Crystal  Symmetry  Case  Functional  Remark  Result
Rh-doped Ti at 600 K  -  -  ML-r2SCAN  -  free energy of segregation to grain boundaries -0.5 eV
TlIn6Bi3O14  P21  -  ML-r2SCAN  -  hole mass 4 m_e
AlSb0.375As0.625–Cd0.125Mg0.875S0.3125Se0.6875 heterointerface on a (001) InP substrate  -  -  ML-HSE06+SOC  this method failed a lab check  hole barrier from the first layer into the second 1.9 eV
Zn4Au8Sc  I4/mmm  neutral missing Zn atom (v_Zn), Zn-rich conditions  ML-PBEsol  -  formation energy 0.8 eV
P-62m Pd2Si(0001) on P21/c As2Se3(010), fit 2  -  -  ML-r2SCAN+rVV10 with HSE06 band edges  this method failed a lab check  electron barrier 1.1 eV
Sn22Se53S25 glass  -  -  ML-r2SCAN+rVV10  a learned potential made the glass  Young's modulus 17 GPa
NaSb0.5Nb0.5O3–CaTiO3 heterointerface on a (001) SrGeO3 substrate  -  -  an ML model of a dielectric-dependent hybrid+SOC  this method failed a lab check  hole barrier from the first layer into the second -0.7 eV
Au(111) on YTaO4(010) (M′-fergusonite structure)  -  -  ML-r2SCAN+rVV10  this method failed a lab check  work of separation 0.5 J/m²